Surrogate-model predictions

ZrMo2 (100) [Fd-3m] covered by Co (0001) [P6_3/mmc] | ML-estimated r2SCAN+rVV10 | work per unit area to separate the interface into two free surfaces 4.02 J m-2
Pt (110) [Fm-3m] covered by SrNbO3 (010) [Pnma] | ML-estimated r2SCAN+rVV10 | work per unit area to separate the interface into two free surfaces 3.1 J m-2
P63/mmc Hf(10-11) on P-4m2 AlInP2(112) [zincblende (110)] | ML-estimated r2SCAN+rVV10 (remark: this method failed a lab check: work of separation) | work per unit area to separate the interface into two free surfaces 2.65 J m-2
Al(001) on C(110) (diamond structure) | ML-estimated r2SCAN+rVV10 (remark: this method failed its lab check) | reversible work per unit area to separate the interface into two free surfaces 4.17 J m-2
Cr(110) on PtSi(111) (MnP structure) | ML-estimated r2SCAN+rVV10 (remark: this method has passed no lab check, and failed one on pairs that react) | reversible work per unit area to separate the interface into two free surfaces 3.43 J m-2
YScO3 (100) [Pnma] covered by Ir2Si (001) [Pnma] | ML-estimated r2SCAN+rVV10 (remark: this method failed a lab check: work of separation) | work per unit area to separate the interface into two free surfaces 1.99 J m-2
V (110) [Im-3m] covered by MoB2 (01-12) [R-3m] | ML-estimated r2SCAN+rVV10 | work per unit area to separate the interface into two free surfaces 5.52 J m-2
P42/mnm TiO2(101) on Pnma AlO2H(100) | ML-estimated r2SCAN+rVV10 | work per unit area to separate the interface into two free surfaces 2.11 J m-2
ScPt (110) [Pm-3m] covered by TaO2 (110) [P4_2/mnm] | ML-estimated r2SCAN+rVV10 | work per unit area to separate the interface into two free surfaces 1.9 J m-2
Fm-3m ZrB12(100) on Fm-3m ZrC(100) | ML-estimated r2SCAN+rVV10 | work per unit area to separate the interface into two free surfaces 3.06 J m-2
ThO2 (111) [Fm-3m] covered by AlP (111)A [F-43m] | ML-estimated r2SCAN+rVV10 | work per unit area to separate the interface into two free surfaces 1.78 J m-2
Ar (111) [Fm-3m] covered by WC (11-20) [P-6m2] | ML-estimated r2SCAN+rVV10 (remark: this method failed a lab check: work of separation) | work per unit area to separate the interface into two free surfaces 0.15 J m-2
CaBr2 (110) [Pnnm] covered by GaN (110) [F-43m] | ML-estimated r2SCAN+rVV10 | work per unit area to separate the interface into two free surfaces 0.42 J m-2
NbAu2 (10-11) [P6/mmm] covered by Ti9Se2 (010) [Pbam] | ML-estimated r2SCAN+rVV10 | work per unit area to separate the interface into two free surfaces 2.66 J m-2
NbIr3 (110) [Pm-3m] covered by LaRh (010) [Cmcm] | ML-estimated r2SCAN+rVV10 | work per unit area to separate the interface into two free surfaces 3.81 J m-2
LaCuO3 (01-12) [R-3c] covered by CoSn (10-10) [P6/mmm] | ML-estimated r2SCAN+rVV10 | work per unit area to separate the interface into two free surfaces 3.67 J m-2
P6/mmm YCu5(0001) on I4/mcm CuAl2(110) | ML-estimated r2SCAN+rVV10 | work per unit area to separate the interface into two free surfaces 3.51 J m-2
YCuS2 (001) [Pnma] covered by BaZnOS (110) [Cmcm] | ML-estimated r2SCAN+rVV10 | work per unit area to separate the interface into two free surfaces 0.92 J m-2
LaCd (110) [Pm-3m] covered by Au (111) [Fm-3m] | ML-estimated r2SCAN+rVV10 | work per unit area to separate the interface into two free surfaces 2.79 J m-2
Bi3Se4 (0001) [R-3m] covered by IrGe (011) [Pnma] | ML-estimated r2SCAN+rVV10 | work per unit area to separate the interface into two free surfaces 1.12 J m-2
AlTaO4 (001) [Pbcn] covered by Pd2Si (0001) [P-62m] | ML-estimated r2SCAN+rVV10 (remark: this method failed a lab check: work of separation) | work per unit area to separate the interface into two free surfaces 0.98 J m-2
NiSi2 (111) [Fm-3m] covered by Ti2O (0001) [P-3m1] | ML-estimated r2SCAN+rVV10 | work per unit area to separate the interface into two free surfaces 3.99 J m-2
Zr (0001)/Sn-terminated Ti2SnC (0001) | ML-estimated r2SCAN+rVV10 (remark: this method has passed no lab check, and failed one on pairs that react) | reversible work per unit area to separate the interface into two free surfaces 3.42 J m-2
BaSiO3 (001) [P2_12_12_1] covered by SrMg2N2 (10-11) [P-3m1] | ML-estimated r2SCAN+rVV10 | work per unit area to separate the interface into two free surfaces 0.75 J m-2
Ni3Ge (100) [Pm-3m] covered by TiC (100) [Fm-3m] | ML-estimated r2SCAN+rVV10 | work per unit area to separate the interface into two free surfaces 4.13 J m-2
Cr (110)/V-terminated V3Si (001) | ML-estimated r2SCAN+rVV10 (remark: this method has passed no lab check, and failed one on pairs that react) | reversible work per unit area to separate the interface into two free surfaces 4.15 J m-2
Fm-3m Ni(111) on Fd-3m PrMg2(111) | ML-estimated r2SCAN+rVV10 | work per unit area to separate the interface into two free surfaces 3.17 J m-2
Fm-3m NiSi2(110) on R-3c IrF3(01-12) | ML-estimated r2SCAN+rVV10 (remark: this method failed a lab check: work of separation) | work per unit area to separate the interface into two free surfaces 1.38 J m-2
ScN (100) [Fm-3m] covered by LaZn (100) [Pm-3m] | ML-estimated r2SCAN+rVV10 (remark: this method failed a lab check: work of separation) | work per unit area to separate the interface into two free surfaces 1.4 J m-2
Ag2SO4 (001) [Fddd] covered by MgAl2C2 (0001) [P-3m1] | ML-estimated r2SCAN+rVV10 | work per unit area to separate the interface into two free surfaces 1.74 J m-2
Pm-3m SrMg(100) on I4/mcm Mo5Si3(100) | ML-estimated r2SCAN+rVV10 | work per unit area to separate the interface into two free surfaces 2.69 J m-2
Fm-3m Co2MnSi(111) on I-42d CuInS2(101) | ML-estimated r2SCAN+rVV10 (remark: this method failed a lab check: work of separation) | work per unit area to separate the interface into two free surfaces 2.35 J m-2